K3BAs4H9N3O13 in P1, (001) face, from the bulk band edges
functional: ML-HSE
ionization energy: 7.15 eV